Machine-learning estimates, not calculations

- 4H-silicon carbide, B–Sn complex (B_Si–Sn_C): ML-estimated HSE06 binding energy Eb (energy cost of separating the pair) for neutral defects 2.58 eV
- polar orthorhombic hafnia (No. 29), Be–Na complex (Be_i–Na_i): ML-predicted HSE06 binding energy Eb (energy cost of separating the pair) for (Be_i-Na_i)′ from Be_i′′ + Na_i^• 0.83 eV
- c-silicon, substitutional C neighboring an interstitial vanadium atom: ML-HSE06 binding energy Eb (energy cost of separating the pair) for (C_Si-vanadium_i)^•• from C_Si^× + vanadium_i^•• -0.03 eV
- α-gallium nitride, vacancy–F complex (V_N–F_i): ML-predicted HSE06 binding energy Eb (energy cost of separating the pair) for n-type limit, EF = Ec 1.6 eV
- theta-aluminum oxide, Y–vacancy complex (Y_Al–V_Al): ML-predicted HSE06 binding energy Eb (energy cost of separating the pair) for EF = Ev + Eg/2 0.45 eV
- bixbyite indium(III) oxide, Ta–F complex (Ta_In–F_i): estimated HSE06 binding energy Eb (energy cost of separating the pair) for (Ta_In-F_i)^• from Ta_In^•• + F_i′ 0.99 eV
- h-BN (P63/mmc), interstitial F next to interstitial H: ML-estimated HSE06 binding energy Eb (energy cost of separating the pair) for neutral defects 5.17 eV
- beta-gallium(III) oxide (No. 12), Ti–Cr complex (Ti_Ga–Cr_i): surrogate HSE06 binding energy Eb (energy cost of separating the pair) for (Ti_Ga-Cr_i)^•••• from Ti_Ga^• + Cr_i^••• -1.16 eV